Surrogate-model predictions (not first-principles results).

When the NaF(001)–Ba(110) interface is calculated with ML-r2SCAN+rVV10 (remark: this method failed a lab check), the separation work is 0.24 J m⁻².
When the O-terminated PtCoO2(01−11)–Bi(0001) interface is calculated with ML-r2SCAN+rVV10 (remark: this method failed a lab check), the separation work is 1.10 J m⁻².
We ran ML-r2SCAN+rVV10 on the Ni2Si(210)–TiAl(101) interface (remark: this method failed a lab check) and found that its separation work is 3.83 J m⁻².
When the C-terminated Ti3AlC(001)–In(101) interface is calculated with ML-r2SCAN+rVV10 (remark: this method failed a lab check), the separation work is 1.82 J m⁻².
When the V-terminated V3Si(001)–Ca(001) interface is calculated with ML-r2SCAN+rVV10 (remark: this method failed a lab check), the separation work is 1.94 J m⁻².
When the PdCoO2(01−11)–Fe(110) interface is calculated with ML-r2SCAN+rVV10 (remark: this method failed a lab check), the separation work is 3.29 J m⁻².
We ran ML-r2SCAN+rVV10 on the ZrN(110)–Ir(111) interface (remark: this method failed a lab check) and found that its separation work is 4.14 J m⁻².
We ran ML-r2SCAN+rVV10 on the Ta2Si(101)–Ce(111) interface (remark: this method failed a lab check) and found that its separation work is 3.45 J m⁻².
When Zn(0001) on AlPO4(10−12) (berlinite structure) is calculated with ML-r2SCAN+rVV10 (remark: this method failed a lab check), the separation work is 0.29 J m⁻².
When the Ni2Si(100)–Sr(111) interface is calculated with ML-r2SCAN+rVV10 (remark: this method failed a lab check), the separation work is 2.29 J m⁻².
When Co(0001) on Bi2O3(010) (bismite structure) is calculated with ML-r2SCAN+rVV10 (remark: this method failed a lab check), the separation work is 1.01 J m⁻².
We ran ML-r2SCAN+rVV10 on the MgWO4(−111)–Mg(0001) interface (remark: this method failed a lab check) and found that its separation work is 1.03 J m⁻².
When the anatase-structured TiO2(001)–Na(110) interface is calculated with ML-r2SCAN+rVV10 (remark: this method failed a lab check), the separation work is 1.29 J m⁻².
We ran ML-r2SCAN+rVV10 on the Na2O(110)–Pb(111) interface (remark: this method failed a lab check) and found that its separation work is 0.73 J m⁻².
When the LiAlO2(100)–CuPd(110) interface is calculated with ML-r2SCAN+rVV10 (remark: this method failed a lab check), the separation work is 0.68 J m⁻².
When the Ti-terminated PbTiO3(100)–In(101) interface is calculated with ML-r2SCAN+rVV10 (remark: this method failed a lab check), the separation work is 0.69 J m⁻².
When the corundum-structured Al2O3(0001)–Sc(0001) interface is calculated with ML-r2SCAN+rVV10 (remark: this method failed a lab check), the separation work is 2.04 J m⁻².
When Sc(0001) on MgTiO3(10−14) (ilmenite structure) is calculated with ML-r2SCAN+rVV10 (remark: this method failed a lab check), the separation work is 2.55 J m⁻².
We ran ML-r2SCAN+rVV10 on the Pt-terminated PtCoO2(0001)–In(101) interface (remark: this method failed a lab check) and found that its separation work is 4.05 J m⁻².
When the Si-terminated W5Si3(110)–Nb(110) interface is calculated with ML-r2SCAN+rVV10 (remark: this method failed a lab check), the separation work is 4.20 J m⁻².
We ran ML-r2SCAN+rVV10 on Sc(0001) on RhSi(001) (FeSi structure) (remark: this method failed a lab check) and found that its separation work is 3.87 J m⁻².
When Nb(110) on HfSi(210) (FeB structure) is calculated with ML-r2SCAN+rVV10 (remark: this method failed a lab check), the separation work is 3.72 J m⁻².
We ran ML-r2SCAN+rVV10 on the Pd2Si(11−21)–CuAu(101) interface (remark: this method failed a lab check) and found that its separation work is 2.64 J m⁻².
When the MoO2(010)–Pb(111) interface is calculated with ML-r2SCAN+rVV10 (remark: this method failed a lab check), the separation work is 0.54 J m⁻².
We ran ML-r2SCAN+rVV10 on the Sr2TiO4(001)–Ce(001) interface (remark: this method failed a lab check) and found that its separation work is 1.33 J m⁻².
When the MgWO4(−111)–Fe(110) interface is calculated with ML-r2SCAN+rVV10 (remark: this method failed a lab check), the separation work is 1.44 J m⁻².
When CuPd(110) on LaPO4(001) (monazite structure) is calculated with ML-r2SCAN+rVV10 (remark: this method failed a lab check), the separation work is 0.84 J m⁻².
When the Ti2N(110)–Pt3Sn(111) interface is calculated with ML-r2SCAN+rVV10 (remark: this method failed a lab check), the separation work is 3.97 J m⁻².
We ran ML-r2SCAN+rVV10 on Os(0001) on S-ended Ti2SC(0001) (211 MAX structure) (remark: this method failed a lab check) and found that its separation work is 2.41 J m⁻².
We ran ML-r2SCAN+rVV10 on the InTaO4(010)–Nb(110) interface (remark: this method failed a lab check) and found that its separation work is 2.62 J m⁻².
When the LaInO3(100)–TiN(001) interface is calculated with ML-r2SCAN+rVV10 (remark: this method failed a lab check), the separation work is 1.86 J m⁻².
When K(110) on Pd2Si(11−21) (Fe2P structure) is calculated with ML-r2SCAN+rVV10 (remark: this method failed a lab check), the separation work is 1.28 J m⁻².